Formula  Theory  Remark  Interfacial cleavage energy [J m-2]
Bi(0001) on a MoSi2(110) substrate  ML-r²SCAN+rVV10  this method failed a lab check  1.05
La(111) on a corundum-type Al2O3(0001) substrate  ML-r²SCAN+rVV10  this method failed a lab check  1.72
Rh(001) on a Ni2Si(101) substrate  ML-r²SCAN+rVV10  this method failed a lab check  4.72
Zn(0001) on a MgAl2O4(001) substrate  ML-r²SCAN+rVV10  this method failed a lab check  0.49
V(110) on a ThO2(111) substrate  ML-r²SCAN+rVV10  this method failed a lab check  1.87
Pt(001) on a Ta-terminated Ta2N(10−11) substrate  ML-r²SCAN+rVV10  this method failed a lab check  5.95
Os(0001) on a Nb2C(01−11) substrate  ML-r²SCAN+rVV10  this method failed a lab check  4.80
Cd(0001) on Ca-ended CaSnO3(010) (orthorhombic perovskite structure)  ML-r²SCAN+rVV10  this method failed a lab check  0.66
Pt(111) on a Li2SiO3(100) substrate  ML-r²SCAN+rVV10  this method failed a lab check  0.61
Tl(0001) on a LiCl(110) substrate  ML-r²SCAN+rVV10  this method failed a lab check  0.28
CuAu(101) on a KTaO3(110) substrate  ML-r²SCAN+rVV10  this method failed a lab check  0.71
Ta(110) on Mo2C(111) (ζ-Fe2N structure)  ML-r²SCAN+rVV10  this method failed a lab check  4.55
Ag(111) on a V2C(110) substrate  ML-r²SCAN+rVV10  this method failed a lab check  2.54
CuAu(101) on a Ti-terminated Ti2AlC(0001) substrate  ML-r²SCAN+rVV10  this method failed a lab check  4.24
W(110) on a SrMoO4(112) substrate  ML-r²SCAN+rVV10  this method failed a lab check  1.35
Pt(001) on a VN(110) substrate  ML-r²SCAN+rVV10  this method failed a lab check  3.66
Mo(110) on Li2O(111) (antifluorite structure)  ML-r²SCAN+rVV10  this method failed a lab check  0.65
Sb(0001) on a NaCl(001) substrate  ML-r²SCAN+rVV10  this method failed a lab check  0.20
Cu(001) on KTaO3(110) (cubic perovskite structure)  ML-r²SCAN+rVV10  this method failed a lab check  0.92
Pb(001) on a MgAl2O4(001) substrate  ML-r²SCAN+rVV10  this method failed a lab check  0.37
TiN(001) on a PtSi(011) substrate  ML-r²SCAN+rVV10  this method failed a lab check  1.62
Cu(001) on a Sr-terminated SrZrO3(010) substrate  ML-r²SCAN+rVV10  this method failed a lab check  0.99
RuAl(110) on a Ta2C(0001) substrate  ML-r²SCAN+rVV10  this method failed a lab check  5.36
Ta(110) on a MoB(112) substrate  ML-r²SCAN+rVV10  this method failed a lab check  5.12